A fitted model's guesses for known or invented materials (not first-principles results).

When Zn on Li's site in Li2ZnSiSe4 (I-42m) is calculated with ML-HSE06 hybrid DFT (remark: further charges may be stable), the transition level below conduction band (+1/0) is 0.16 eV.
When La2InAs4 (I4/mmm, no. 139) is calculated with ML-r2SCAN+rVV10, the reflectance (650 nm) is 45.9 %.
When Cs2PdAs2 (Cmcm, no. 63) is calculated with ML-r2SCAN+rVV10 shifted to the HSE06 gap, the birefringence at long wavelengths is 0.41.
When ZnTa2C2 (R-3m) is calculated with ML-r2SCAN meta-GGA, the cohesive energy is 6.84 eV/atom.